Surrogate-model predictions for possibly hypothetical materials (not simulated directly).

## Cu2MgSn (#225)
ML-DFT (r2SCAN) results
plasma frequency: 6.65 eV

## BaTiO3 (100) [P4mm] on an AgCu2PS4 (110) [Pmn2_1] substrate
ML-r²SCAN+rVV10 with HSE06 band edges results
valence offset (film less substrate): -1.50 eV

## Ir(001) on MgTiO3(0001) (ilmenite structure)
ML-r²SCAN+rVV10 with HSE06 band edges results
electron barrier: 2.65 eV

## P4/mmm TiAl(101) on I-42m Ag2BaGeS4(001)
ML-r²SCAN+rVV10 results
remark: this method failed a lab check
work of separation: 1.80 J/m²